Approximate values from a learned model for materials that may not exist (not simulated directly).

With ML-r2SCAN+rVV10, we obtain for a-Si-H-N (23 at.% H and 5 at.% N, balance Si, 2.219 g/cm3) (remark: a learned potential made the glass) an elastic modulus (E) of 94 GPa. With ML-r2SCAN, we obtain for LaPd2Bi [P6_3/mmc] a bulk modulus B of 90 GPa. With ML-HSE06, we obtain for a-SiAlYOxNy (Si:Al:Y = 70:23:7, O:N = 84:16) (remark: a learned potential made the glass) a predicted bandgap energy with band tails included of 4.9 eV. With ML-r2SCAN+rVV10, we obtain for an Y2Ti2O7(110)/rhombohedral MoS2(0001) stack (remark: this method failed a lab check) a work of separation W_sep of 0.4 J/m2. Calculations on Hf5Mg4Zr5NiSbSe4 [Amm2] with ML-HSE06 yield a predicted bandgap of 0.0 eV. Calculations on an Au(100)/RbO(011) Schottky contact with ML-r2SCAN+rVV10 with HSE06 band edges (remark: this method failed a lab check) yield a Schottky barrier Φn of 2.6 eV. With ML-r2SCAN+rVV10, we obtain for the Rb3Bi3US8(0001) surface [R-3m] a γ_surf of 0.4 J/m2. With ML-r2SCAN, we obtain for Ag3Mo on amorphous HfO2 (remark: a learned potential made the glass; this method failed a lab check) an effective gate work function φm,eff of 4.0 eV. With ML-r2SCAN with HSE06 band edges, we obtain for O-site Br (Br(O)) in BaSn4O9 [P321] (in the growth that favours it most) (remark: further charges may be stable) a defect formation enthalpy with the Fermi energy at midgap of 0.7 eV. Calculations on Sr3Mg7Sc4 [C2/m] with ML-r2SCAN yield an electrical resistivity at 300 K of 78 μΩ cm. With an ML model of the study of a defect (r2SCAN+rVV10, against HSE06's band edges), we obtain for As on Se's site in WSe2 [P63/mmc] (remark: further charges may be stable) a defect formation enthalpy at mid-gap EF under the growth conditions most favourable to the defect of 0.3 eV. Calculations on LaY2TaO7 [Cmcm] with ML-HSE06 yield an ε∞ of 4.1. With ML-r2SCAN, we obtain for the Fe3Ni(40-41) surface [R-3m] a γ_surf of 2.5 J/m2. With ML-HSE06, we obtain for a F vacancy (V(F)) in RaWTeO5F2 [P2_1/c] (remark: further charges may be stable) a (+/0) level relative to the valence band maximum of 3.6 eV. Calculations on Li3In2AlTe6 [Pm] with ML-r2SCAN yield an effective mass (holes) of 0.8 m_0. Calculations on Rb2Ni2SbAsF12 [P3] with ML-r2SCAN+U yield a conduction-band effective mass of 14 m_0.